The numbers that follow are not calculations or measurements: all are machine-learned estimates of what the specified method would give. Some random noise has been added.

The ML-predicted r2SCAN value of the interfacial work of separation (both surfaces relaxed, impurity retained by the one that binds it more strongly) for lithium niobate-type LiTaO3(10-10) covered first with C at a coverage of 0.21 ML and then with Cu(111) (remark: not checked against measurements) is about 0.7 J/m2.
Turning to a layer of CuPd(110) on a substrate of RuO2(100) (rutile structure) with 0.81 ML of C sandwiched between them (remark: not checked against measurements), the ML-predicted r2SCAN relaxed work of adhesion amounts to about 0.6 J/m2.
[ML-predicted HSE06] The binding energy for the first-neighbour pair formed by interstitial Cu and the Ga_Cd substitutional defect in CdTe (remark: all defects neutral) is 0.55 eV.
ML-predicted r2SCAN puts the work of adhesion (energy per area to part the interface into relaxed surfaces, leaving the impurity where the energy is lower) for Au(111)/zircon-type YVO4(100) with an amount of S equivalent to 0.83 ML between film and substrate (remark: not checked against measurements) at 0.1 J/m².
ML-predicted r2SCAN interface segregation energy (referenced to the dopant inside the semiconductor, negative if the best interface site attracts it) for an extra Fe atom between lattice sites at the Si(111) face beneath a layer of YTe (remark: an idealized interface): -1.2 eV.
When the defect in Si (Fd-3m) made by adding a single Ta interstitial to a vacancy with two N on neighbouring lattice sites is treated with ML-predicted HSE06, the attachment energy (one extra neutral interstitial joining a neutral cluster, positive if bound) is 2.2 eV.
The ML-predicted r2SCAN result for the work of adhesion (energy per area to part the interface into relaxed surfaces, leaving the impurity where the energy is lower) of Pd(001) on TaN-ended tungsten carbide-type TaN(10-11) with S at an areal density of 2.2 nm^-2 where the two meet (remark: not checked against measurements) is 2.1 J/m².
Applied to Ni at an interstitial site at the plane of contact between ReSi (relaxed from COD 4124670) and Si(111) (remark: an idealized interface), ML-predicted r2SCAN gives the segregation energy (dopant energy at the best interface site minus that inside the semiconductor) as -1.5 eV.
Note that the ML-predicted r2SCAN minimum segregation energy (interface minus semiconductor interior, at the most favourable site) for substitutional Al in the interfacial region of PdGe/Si(001) (remark: an idealized interface) is -0.8 eV.
The ML-predicted HSE06 number for the defect-pair binding energy (all species neutral, positive for attraction) of vanadium occupying one Si site immediately neighbouring the Co_i defect in orthorhombic Si2N2O is 1.86 eV.
Checked the ML-predicted HSE06 binding energy (drop in energy from two distant neutral defects to one neutral pair) for a single Co atom replacing In and Ag at a site normally held by In side by side in bixbyite In2O3 and got -0.14 eV.
With ML-predicted r2SCAN+rVV10, the relaxed separation work for RuAl(110)/Hf-ended orthorhombic perovskite-type SrHfO3(101) with 5.3e14 atoms/cm² of O between film and substrate (remark: this method failed a lab check: a work of adhesion's change between two substrates) is about 1.19 J/m2.
Note on amorphous Al2Ti2O7 on Si(001) with one Sc atom in an interstitial position at the interface (remark: an idealized interface; a learned potential made the glass): bulk-to-interface transfer energy (dopant energy at the best interface site minus that in the semiconductor) with ML-predicted r2SCAN is -2.5 eV.
Applied to BaWO4(001) (scheelite structure) covered first with O at 7.9 atoms per nm² and then with Cd(0001) (remark: this method failed a lab check: a work of adhesion's change between two substrates), ML-predicted r2SCAN+rVV10 gives the relaxed work of separation (impurity left on the energetically preferred surface) as 0.60 J/m2.
ML-predicted HSE06 predicts the incremental binding energy (separate cluster and interstitial minus the combined complex, all neutral) for Si (Fd-3m) containing a single Nb interstitial attached to a vacancy whose nearest neighbours include three Ge to be 2.8 eV.
